sodium tetraborate [P1̄, no. 2] was studied in ML-r2SCAN shifted to the HSE06 gap, where its photon energy at which the direct absorption coefficient reaches 10 μm⁻¹ equals 8.53 eV.
Within ML-r2SCAN shifted to the HSE06 gap, calcium hydride [P6₃/mmc, no. 194] is found to have a photon energy at which the direct absorption coefficient reaches 10 μm⁻¹ of 3.84 eV.
Within ML-r2SCAN+rVV10 shifted to the HSE06 gap, Cs2GdBr5P [I4mm] is found to have a photon energy at which the direct absorption coefficient reaches 10 μm⁻¹ of 3.27 eV.
Within ML-r2SCAN+rVV10 shifted to the HSE06 gap, TiIn₃Cu₂AgS₇ [P2₁/c, no. 14] is found to have a photon energy at which the direct absorption coefficient reaches 10 μm⁻¹ of 2.06 eV.
Mn₄MgRe₂O₁₂ [R3̄m, no. 166] was studied in ML-r2SCAN+U shifted to the HSE06 gap, where its photon energy at which the direct absorption coefficient reaches 10 μm⁻¹ equals 2.48 eV.
AlRhF6 [R-3] was studied in ML-r2SCAN shifted to the HSE06 gap, where its photon energy at which the direct absorption coefficient reaches 10 μm⁻¹ equals 5.38 eV.
ZnSeO4 [I-4] was studied in ML-r2SCAN+rVV10 shifted to the HSE06 gap, where its photon energy at which the direct absorption coefficient reaches 10 μm⁻¹ equals 6.34 eV.
Within ML-r2SCAN shifted to the HSE06 gap, Zr₃As₆P₂CO₂₈ [P1̄, no. 2] is found to have a photon energy at which the direct absorption coefficient reaches 10 μm⁻¹ of 6.53 eV.